Estimated by a model fitted to DFT

cubic Ti₂C(100)/β-SiB₃(100) was studied in ML-predicted r²SCAN+rVV10 (remark: this method failed a lab check: work of separation), where its work per unit area to separate the interface into two free surfaces equals 4.07 J/m2.
Within ML-predicted r²SCAN+rVV10, tetragonal SrNb₄O₆(001)/orthorhombic PdP₂O₆(010) (remark: this method failed a lab check: work of separation) is found to have a work per unit area to separate the interface into two free surfaces of 1.79 J/m2.
Li(110)/SnO₂(110) (rutile type) was studied in ML-predicted r²SCAN+rVV10 (remark: this method failed a lab check: a work of adhesion's change between two substrates), where its reversible work per unit area to separate the interface into two free surfaces equals 2.66 J/m2.
monoclinic Ir₄Si₅(001)/cubic MgS(100) was studied in ML-predicted r²SCAN+rVV10 (remark: this method failed a lab check: work of separation), where its work per unit area to separate the interface into two free surfaces equals 0.81 J/m2.
Within ML-predicted r²SCAN+rVV10, cubic NbC(100)/tetragonal BPO₄(100) (remark: this method failed a lab check: work of separation) is found to have a work per unit area to separate the interface into two free surfaces of 0.41 J/m2.
Within ML-predicted r²SCAN+rVV10, hexagonal Dy(101̄0)/tetragonal Ba₂HfS₄(001) (remark: this method failed a lab check: work of separation) is found to have a work per unit area to separate the interface into two free surfaces of 1.15 J/m2.
Pm-3m FeCo(110) on P-3m1 MgBe2N2(0001) was studied in ML-predicted r²SCAN+rVV10 (remark: this method failed a lab check: work of separation), where its work per unit area to separate the interface into two free surfaces equals 1.34 J/m2.
Within ML-predicted r²SCAN+rVV10, hexagonal NbSe₂(0001)/tetragonal CuAl₂(101) is found to have a work per unit area to separate the interface into two free surfaces of 1.19 J/m2.
Within ML-predicted r²SCAN+rVV10, rock-salt ThSe(100)/monoclinic As₂Se₃(010) (remark: this method failed a lab check: work of separation) is found to have a work per unit area to separate the interface into two free surfaces of 1.66 J/m2.
Within ML-predicted r²SCAN+rVV10, anti-ThCr2Si2-type Gd₂BiO₂(101)/fergusonite GdNbO₄(010) (remark: this method failed a lab check: work of separation) is found to have a work per unit area to separate the interface into two free surfaces of 0.77 J/m2.
Within ML-predicted r²SCAN+rVV10, rhombohedral LaAlO₃(011̄2)/cubic GaP(100) is found to have a work per unit area to separate the interface into two free surfaces of 1.78 J/m2.
Within ML-predicted r²SCAN+rVV10, cubic LaSn₃(100)/tetragonal Y₂BiO₂(001) is found to have a work per unit area to separate the interface into two free surfaces of 2.22 J/m2.
tetragonal TaO₂(110)/tetragonal CaMoO₄(101) was studied in ML-predicted r²SCAN+rVV10 (remark: this method failed a lab check: work of separation), where its work per unit area to separate the interface into two free surfaces equals 1.01 J/m2.
hexagonal WSe₂(0001)/trigonal BaMg₂As₂(0001) was studied in ML-predicted r²SCAN+rVV10, where its work per unit area to separate the interface into two free surfaces equals 0.41 J/m2.
Within ML-predicted r²SCAN+rVV10, trigonal Sb₂Te(0001)/B2 TiTc(100) is found to have a work per unit area to separate the interface into two free surfaces of 3.03 J/m2.
Within ML-predicted r²SCAN+rVV10, B2 YAg(110)/α-GaGeTe(0001) (remark: this method failed a lab check: work of separation) is found to have a work per unit area to separate the interface into two free surfaces of 0.91 J/m2.
Within ML-predicted r²SCAN+rVV10, orthorhombic Ag₃Sn(100)/cubic Ca(110) is found to have a work per unit area to separate the interface into two free surfaces of 1.81 J/m2.
Within ML-predicted r²SCAN+rVV10, cubic Fe(110)/cubic Lu₂O₃(110) (remark: this method failed a lab check: work of separation) is found to have a work per unit area to separate the interface into two free surfaces of 1.26 J/m2.
δ-NbN(100)/monoclinic TaSb₂(001) was studied in ML-predicted r²SCAN+rVV10, where its work per unit area to separate the interface into two free surfaces equals 2.19 J/m2.
Fm-3m YP(100) on Fm-3m K2SiF6(111) was studied in ML-predicted r²SCAN+rVV10 (remark: this method failed a lab check: work of separation), where its work per unit area to separate the interface into two free surfaces equals 0.21 J/m2.
Within ML-predicted r²SCAN+rVV10, P-4m2 InGaP2(112) [zincblende (110)] on R3m BaTiO3(11-20) is found to have a work per unit area to separate the interface into two free surfaces of 1.18 J/m2.
Within ML-predicted r²SCAN+rVV10, K(110)/LaGaO₃(120) (orthorhombic perovskite type) (remark: this method failed a lab check: a work of adhesion's change between two substrates) is found to have a reversible work per unit area to separate the interface into two free surfaces of 0.76 J/m2.
Within ML-predicted r²SCAN+rVV10, P21/c Co2Al9(001) on P4/mmm TiAlN2(001) [rock salt (100)] is found to have a work per unit area to separate the interface into two free surfaces of 2.45 J/m2.
Os(0001)/MgGa₂O₄(001) (spinel type) was studied in ML-predicted r²SCAN+rVV10 (remark: this method failed a lab check: a work of adhesion's change between two substrates), where its reversible work per unit area to separate the interface into two free surfaces equals 1.17 J/m2.